Output of a DFT surrogate.

When BaThZrNb$_{2}$Te$_{10}$ (space group C2/m, #12) is calculated with ML-r2SCAN+rVV10, the ΔE$_{f}$ is -0.96 eV per atom.
When amorphous Si79Tm21 oxynitride with 8% N is calculated with ML-r2SCAN meta-GGA (remark: a learned potential made the glass), the predicted band gap including tail states is 4.02 eV.